{"compound": "C6Zn7", "space_group": "R-3m, no. 166", "method": "ML-r²SCAN", "interband ε2 (2 eV)": 6.22}
{"compound": "MnCuGePdS4(010) slab", "space_group": "Pc, no. 7", "system": "from the bulk band edges", "method": "ML-r²SCAN", "electron affinity [eV]": 4.97}
{"compound": "TmLiSiO4", "space_group": "Pnma, no. 62", "system": "temperature: 300 K", "method": "ML-r²SCAN", "lattice thermal conductivity (c) [W/(m K)]": 2.79}
{"compound": "Mo8Nb2Hf", "space_group": "C2/m, no. 12", "method": "ML-r²SCAN", "lowest plasmon [eV]": 11.1}